{"compound": "Lu3Zn6NiRu2", "space_group": "Pm", "method": "ML-r2SCAN meta-GGA", "formation enthalpy [eV atom⁻¹]": -0.38}
{"compound": "tetragonal PdCaSb2", "space_group": "P4/nmm, tetragonal", "method": "ML-r2SCAN+rVV10", "formation enthalpy [eV atom⁻¹]": -0.75}